HfO2 in Pbca, O vacancy by ML-r2SCAN with HSE06 band edges (remark: further charges may be stable) -> (+1/0) donor level above the valence band 4.00 eV
lutetium niobate in No. 88, O-site F by ML-r2SCAN with HSE06 band edges (remark: further charges may be stable) -> (+1/0) donor level above the valence band 4.08 eV
aluminium phosphate in No. 11, O self-interstitial by ML-HSE06 (remark: further charges may be stable) -> (+1/0) donor level above the valence band 1.26 eV
Ag$_{2}$CdSiO$_{2}$Se$_{2}$ in No. 5, Cd-site Fe by ML-r2SCAN+rVV10 with HSE06 band edges (remark: further charges may be stable) -> (+1/0) donor level above the valence band 0.54 eV
ZnAl$_{10}$O$_{16}$ in No. 160, Al-site Ti by ML-DD-RSH-CAM (remark: further charges may be stable) -> (+1/0) donor level above the valence band 5.01 eV
In(NbO$_{3}$)$_{3}$ in No. 9, O-site vacancy by ML-HSE06 (remark: further charges may be stable) -> (+1/0) donor level above the valence band 3.83 eV
vanadium(V) oxide in No. 63, interstitial H atom by ML-HSE06 (remark: further charges may be stable) -> (+1/0) donor level above the valence band 2.64 eV
Ag2SnTeS2 in Imm2, Sb on Sn's site by ML-r2SCAN+rVV10 with HSE06 band edges (remark: further charges may be stable) -> (+1/0) donor level above the valence band 0.46 eV